ML estimates (not simulated directly):

According to ML-r2SCAN meta-GGA, AlSc/a-Al2O3, with 4.5 interfacial O atoms per nm² (remark: a learned potential made the glass) has an unrelaxed work of separation of 2.77 J/m2.